Surrogate-model predictions

| Compound | Symmetry | Case | Method | Result |
|---|---|---|---|---|
| monoclinic hafnium oxide | - | defect pair of a Fe interstitial defect and Mn incorporated on the Hf sublattice | ML-estimated DFT-HSE06 | pairing energy for (Mn_Hf-Fe_i) (q = +2) from Mn_Hf (q = 0) + Fe_i (q = +2) (positive if bound) 1.4 eV |
| corundum (alumina) | - | defect pair of a Co interstitial defect and In incorporated on the Al sublattice | ML-DFT-HSE06 | pairing energy for (In_Al-Co_i) (q = +1) from In_Al (q = 0) + Co_i (q = +1) (positive if bound) 0.16 eV |
| 4H-silicon carbide | - | defect pair of a Na interstitial defect and Al incorporated on the Si sublattice | ML-predicted DFT-HSE06 | pairing energy for (Al_Si-Na_i) (q = 0) from Al_Si (q = -1) + Na_i (q = +1) (positive if bound) 0.63 eV |
| rutile (titanium dioxide) | - | defect pair of Mo incorporated on the Ti sublattice and Ca incorporated on the Ti sublattice | estimated DFT-HSE06 | pairing energy for (Ca_Ti-Mo_Ti) (q = -1) from Ca_Ti (q = -2) + Mo_Ti (q = +1) (positive if bound) 0.19 eV |
| ordered Hf0.5Zr0.5O2 | Pc | defect pair of W incorporated on the Hf sublattice and Ca incorporated on the Zr sublattice, ordered alloy phase | ML-predicted DFT-HSE06 | pairing energy for (Ca_Zr-W_Hf) (q = +2) from Ca_Zr (q = 0) + W_Hf (q = +2) (positive if bound) 0.37 eV |
| MgO | Fm-3m | Sc on Mg's site next to Y on Mg's site | ML-predicted DFT-HSE06 | pairing energy for (Sc_Mg-Y_Mg) (q = -1) from Sc_Mg (q = 0) + Y_Mg (q = 0) + e⁻ (positive if bound) 0.72 eV |